Estimates for ideal, clean interfaces

Calculations on TiSi₂(001) (Fddd) with a monoclinic Pt₃Si(111̄) overlayer with surrogate r2SCAN+rVV10 yield an interfacial work of separation of 3.84 J m-2.